{"formula": "AgAcSeS", "sg": "Cmm2, orthorhombic", "xc": "ML-r²SCAN", "me* (DOS) [m0]": 0.28}
{"formula": "Mg5Al2In", "sg": "I4/mcm", "xc": "ML-r²SCAN", "Fermi-level density of states [per eV per atom]": 0.404}
{"formula": "NiGe(001)/NaCl(100) stack", "xc": "ML-r2SCAN+rVV10 with HSE06 band edges", "remark": "this method failed a lab check", "p-type SBH [eV]": 3.89}
{"formula": "Zr2N2S", "sg": "P63/mmc", "xc": "ML-r²SCAN", "first-order pressure coefficient of the electronic gap [meV/GPa]": 0}